Estimated by a model fitted to DFT

We ran ML-predicted r2SCAN+rVV10 on a Pt2Ge (10-11) [P-62m]/TiN (100) [Fm-3m] stack and found that its separation work is 1.93 J m-2.
When an Ir2P (110) [Fm-3m]/Bi2GeO5 (100) [Cmc2_1] stack is calculated with ML-predicted r2SCAN+rVV10 (remark: this method failed a lab check: work of separation), the separation work is 1.55 J m-2.
We ran ML-predicted r2SCAN+rVV10 on a HfTe3 (001) [P2_1/m]/CaNb2O4 (100) [Pbcm] stack (remark: this method failed a lab check: work of separation) and found that its separation work is 1.18 J m-2.
When a NiGe (101) [Pnma]/La2O2Se (0001) [P-3m1] stack is calculated with ML-predicted r2SCAN+rVV10 (remark: this method failed a lab check: work of separation), the separation work is 1.03 J m-2.
We ran ML-predicted r2SCAN+rVV10 on a HfRu (110) [Pm-3m]/LaCuO3 (11-20) [R-3c] stack and found that its separation work is 5.27 J m-2.
We ran ML-predicted r2SCAN+rVV10 on a BAs (110) [F-43m]/MgSb2O6 (101) [P4_2/mnm] stack and found that its separation work is 1.61 J m-2.
When a KAlF4 (102) [P4/mbm]/MgMoN2 (0001) [P6_3/mmc] stack is calculated with ML-predicted r2SCAN+rVV10, the separation work is 0.95 J m-2.
We ran ML-predicted r2SCAN+rVV10 on a MgAl2C2 (0001) [P-3m1]/La4Ti3O12 (0001) [R-3] stack and found that its separation work is 1.68 J m-2.